Neural-network predictions for materials that may not exist (not simulated directly).

crystal; space group; functional; Poisson's ratio ν
LuAgP; No. 194; ML-r2SCAN meta-GGA; 0.328
SrIn2; Imma; ML-r2SCAN meta-GGA; 0.245
SmMgCuP2; No. 156; ML-r2SCAN meta-GGA; 0.251
Y4Al8Ir3Rh; No. 99; ML-r2SCAN meta-GGA; 0.327
NiP2S6; No. 146; ML-r²SCAN+rVV10; 0.246
Sn5RhV5; No. 187; ML-r2SCAN meta-GGA; 0.245
SrAs2O6; C2/c; ML-r2SCAN meta-GGA; 0.297
LiY6Mg22; No. 26; ML-r2SCAN meta-GGA; 0.274
Cs2NiW2O8; P-1; ML-r²SCAN+U; 0.304
BaLaGe2; No. 59; ML-r2SCAN meta-GGA; 0.249
In2Hf4AlCa; P4/mmm; ML-r2SCAN meta-GGA; 0.282
V3RhPd7; Cmcm; ML-r2SCAN meta-GGA; 0.318